ZrAuPdCu (Pmmm) by ML-r²SCAN -> shear modulus 46.5 GPa
La6ScAs3S2 (C2/m) by ML-r²SCAN+rVV10 -> shear modulus 38.1 GPa
LaZn3Sb3 (P6_3/mmc) by ML-r²SCAN+rVV10 -> shear modulus 26.8 GPa
Ca3Ni3C4N2 (P-3m1) by ML-GGA-PBEsol -> shear modulus 53 GPa
SmYSc2Te6 (R-3m) by ML-r²SCAN -> shear modulus 17.5 GPa
GdZnAsO (R-3m) by ML-r²SCAN+rVV10 -> shear modulus 53 GPa
SrPdInAl2 (Imm2) by ML-r²SCAN -> shear modulus 31.4 GPa
LaCu3Al2 (Cmcm) by ML-r²SCAN -> shear modulus 47.2 GPa
V3CuO7 (I-4) by ML-r²SCAN -> shear modulus 39.7 GPa
Li6Ba2NiO6 (R-3) by ML-r²SCAN -> shear modulus 45.6 GPa
Y8PtAs3Se4 (R-3) by ML-GGA-PBEsol -> shear modulus 43.5 GPa
Sr2La8Ag2Ge2O19 (P-1) by ML-r²SCAN -> shear modulus 40.3 GPa
Bi2MgO4 (P4/ncc) by ML-r²SCAN+rVV10 -> shear modulus 27.5 GPa
MgVAs2O7 (P21/c) by ML-r²SCAN+U -> shear modulus 42.2 GPa
Ga2As2H2IBr (P2_1/c) by ML-r²SCAN+rVV10 -> shear modulus 10.6 GPa
K9Sn3Ge14As25 (P-1) by ML-r²SCAN -> shear modulus 16.9 GPa
Zr8H9NO9Zn (P1) by ML-r²SCAN+rVV10 -> shear modulus 76 GPa
bismuth diselenide (C2/m) by ML-r²SCAN+rVV10 -> shear modulus 15.5 GPa
Fr2Pt3Te4 (Fmmm) by ML-r²SCAN+rVV10 -> shear modulus 9.4 GPa
PdSiSe (P213) by ML-r²SCAN -> shear modulus 62 GPa
Ca3Y4S9 (R3) by ML-r²SCAN -> shear modulus 29.0 GPa
Rh2CuGa (Pmma) by ML-r²SCAN -> shear modulus 75 GPa
CuCrTaS4 (Imma) by ML-r²SCAN -> shear modulus 41.3 GPa
Mg2YTi3Te8 (Pmmm) by ML-r²SCAN -> shear modulus 21.2 GPa